Ce6Nb15InO49 (P-1, no. 2) by ML-r²SCAN → average sound speed v_avg 3.5 km/s
BaPt2Sb (Cmcm, no. 63) by ML-r²SCAN → average sound speed v_avg 1.6 km/s
Cu13Si2 (P-1, no. 2) by ML-r²SCAN → average sound speed v_avg 2.8 km/s
Cu5Os5Se6O9 (C2/m, no. 12) by ML-r2SCAN+U → average sound speed v_avg 2.4 km/s
TiCuGeP (P4/nmm, no. 129) by ML-r²SCAN → average sound speed v_avg 4.0 km/s
Sr2LaInSe5 (Cmc2_1, no. 36) by ML-r²SCAN → average sound speed v_avg 2.3 km/s
Tl(NH3)2Br (C2/c, no. 15) by ML-r2SCAN+rVV10 → average sound speed v_avg 1.4 km/s
LaW2Mo3 (P4/mmm, no. 123) by ML-r²SCAN → average sound speed v_avg 2.7 km/s
ZrTi2O (Cmmm, no. 65) by ML-r²SCAN → average sound speed v_avg 4.6 km/s
CaSr2PdIn3Ga2 (Amm2, no. 38) by ML-r²SCAN → average sound speed v_avg 2.4 km/s
MgSn3Se4S2Cl2 (P2_1/m, no. 11) by ML-r2SCAN+rVV10 → average sound speed v_avg 2.1 km/s
VCoPd2 (I4/mmm, no. 139) by ML-r²SCAN → average sound speed v_avg 3.3 km/s